Machine-learning estimates for materials that may not exist (not first-principles results):

ML-PBE0 run on RbNiTiOF5 in Imma, No. 74 finished: predicted bandgap = 5.13 eV
ML-hybrid DFT (HSE06) run on C14H16Cl2PtS2 in P-1 finished: predicted bandgap = 3.35 eV